Surrogate-model predictions

surrogate HSE06 gives a K atom occupying an In site paired with substitutional N on the P sublattice in zinc-blende InP (F-43m) (remark: shallow levels aren't counted) a transition level above valence band (0/-1) of 0.45 eV.
ML-HSE06 predicts that a Ni atom at an interstitial site beside a Be_Ge substitution in quartz-type GeO2 (remark: shallow levels aren't counted) has a transition level above valence band (-1/-2) of 4.83 eV.
ML-predicted HSE06 predicts that C in place of one Ga atom paired with a Cl_O substitution in β-Ga2O3 (remark: shallow levels aren't counted) has a (+3/+2) level measured from the valence band maximum of 0.09 eV.
surrogate HSE06 predicts that a complex of a Be atom occupying a Si site and substitutional Sn on the Si sublattice in alpha-quartz SiO2 (remark: shallow levels aren't counted) has a thermodynamic charge transition level (+1/0) from the valence band of 0.2 eV.
ML-HSE06 gives a nearest-neighbor pair of a Na atom at an interstitial site and a La atom occupying an Al site in α-Al2O3 (remark: shallow levels aren't counted) a position of the +3/+2 level above the VBM of 0.05 eV.
ML-predicted HSE06 predicts that the Cl interstitial adjacent to interstitial Na in tetragonal SrTiO3 (I4/mcm) (remark: shallow levels aren't counted) has a (+2/+1) level measured from the valence band maximum of 1.68 eV.
estimated HSE06 gives an extra C atom between lattice sites paired with the In vacancy at nearest-neighbour distance in bixbyite In2O3 (remark: shallow levels aren't counted) a ε(+3/+2) referenced to the valence band edge of 1.12 eV.
ML-HSE06 gives a complex of the Be_i defect and a single Hf atom replacing Ga at nearest-neighbour separation in wurtzite GaN (remark: shallow levels aren't counted) a transition level above valence band (+3/+1) of 2.84 eV.
ML-estimated HSE06 gives Ga at a site normally held by Sb in the first coordination shell of interstitial Co in cubic GaSb (remark: shallow levels aren't counted) a 0/-1 ionization level above the VBM of 0.1 eV.
surrogate HSE06 predicts that the Cd_Hf-H_i complex in monoclinic HfO2 (remark: shallow levels aren't counted) has a -1/-3 charge-state transition energy above the VBM of 4.65 eV.
estimated HSE06 gives Ga on Zr's site next to Na on Zr's site in monoclinic ZrO2 (remark: shallow levels aren't counted) a 0/-1 level relative to the VBM of 0.78 eV.
estimated HSE06 gives a complex of Ga substituting for As and the I_As substitutional defect at nearest-neighbour separation in zinc-blende GaAs (F-43m) (remark: shallow levels aren't counted) a thermodynamic charge transition level (+1/0) from the valence band of 0.26 eV.